Surrogate-model predictions

Calculations on NbN(10-11) [P-6m2] on top of Sn(101) [I4_1/amd] with surrogate r2SCAN+rVV10 yield a work of separation of 2.6 J/m².
Calculations on TaO2(100) [P4_2/mnm] on top of LaNbO4(010) [C2/c] with surrogate r2SCAN+rVV10 (remark: this method failed a lab check: work of separation) yield a work of separation of 0.5 J/m².
With surrogate r2SCAN+rVV10, we obtain for SrZn2P2(0001) [P-3m1] on top of TlInTe2(100) [I4/mcm] a work of separation of 0.4 J/m².
Calculations on Fm-3m Co2MnSi(111) on P4/mmm MnAl(001) with surrogate r2SCAN+rVV10 yield a work of separation of 4.6 J/m².
With surrogate r2SCAN+rVV10, we obtain for Co2Si(001) [Pnma] on top of BiOF(001) [P4/nmm] (remark: this method failed a lab check: work of separation) a work of separation of 0.8 J/m².
With surrogate r2SCAN+rVV10, we obtain for P6/mmm ScB2(10-11) on Cmcm Pd3S(001) a work of separation of 3.3 J/m².
With surrogate r2SCAN+rVV10, we obtain for Pbca HfO2(011) on R-3 ZnSnF6(01-12) a work of separation of 1 J/m².
Calculations on TiW(111) [Fd-3m] [bcc (111)] on top of CaHCl(001) [P4/nmm] with surrogate r2SCAN+rVV10 (remark: this method failed a lab check: work of separation) yield a work of separation of 0.6 J/m².
With surrogate r2SCAN+rVV10, we obtain for Tm(0001) [P6_3/mmc] on top of BaCl2(001) [Pnma] (remark: this method failed a lab check: work of separation) a work of separation of 0.8 J/m².
With surrogate r2SCAN+rVV10, we obtain for Ta2N(10-10) [P-31m] on top of GeAsSe(001) [Pnna] (remark: this method failed a lab check: work of separation) a work of separation of 2.4 J/m².
With surrogate r2SCAN+rVV10, we obtain for PrH2(110) [Fm-3m] on top of AuSn(0001) [P6_3/mmc] a work of separation of 1.9 J/m².
With surrogate r2SCAN+rVV10, we obtain for Co2Si(001) [Pnma] on top of TaRu(110) [P4/mmm] a work of separation of 4.6 J/m².
With surrogate r2SCAN+rVV10, we obtain for Lu(0001) [P6_3/mmc] on top of TiSi(110) [Pnma] a work of separation of 2.9 J/m².
Calculations on Ag2F(01-11) [P-3m1] on top of AgI(110) [F-43m] with surrogate r2SCAN+rVV10 (remark: this method failed a lab check: work of separation) yield a work of separation of 0.7 J/m².
Calculations on TiN(100) [Fm-3m] on top of NbN(10-12) [P-6m2] with surrogate r2SCAN+rVV10 yield a work of separation of 3.3 J/m².
With surrogate r2SCAN+rVV10, we obtain for Fd-3m YNi2(110) on P4/mbm Nb3B2(100) a work of separation of 4.4 J/m².
Calculations on Fm-3m Ir2P(100) on P-3m1 Er2O2Se(01-11) with surrogate r2SCAN+rVV10 (remark: this method failed a lab check: work of separation) yield a work of separation of 1.8 J/m².
Calculations on P6322 Ni3N(10-11) on R3m GeTe(11-20) with surrogate r2SCAN+rVV10 (remark: this method failed a lab check: work of separation) yield a work of separation of 2.7 J/m².
With surrogate r2SCAN+rVV10, we obtain for LaS(100) [Fm-3m] on top of ZrB12(100) [Fm-3m] a work of separation of 2.1 J/m².
With surrogate r2SCAN+rVV10, we obtain for MnPt(001) [P4/mmm] on top of Fe2B(101) [I4/mcm] a work of separation of 3.7 J/m².
With surrogate r2SCAN+rVV10, we obtain for HoTl(111) [Pm-3m] on top of YMg(110) [Pm-3m] a work of separation of 1.9 J/m².
With surrogate r2SCAN+rVV10, we obtain for ScSe(100) [Fm-3m] on top of Ga2S3(010) [Cc] (remark: this method failed a lab check: work of separation) a work of separation of 0.8 J/m².
With surrogate r2SCAN+rVV10, we obtain for P42/mnm CoGa3(100) on P4/mmm FePt(100) a work of separation of 3.5 J/m².
With surrogate r2SCAN+rVV10, we obtain for Pnma PdSi(101) on Pmn21 Cu2MgSiSe4(010) (remark: this method failed a lab check: work of separation) a work of separation of 1 J/m².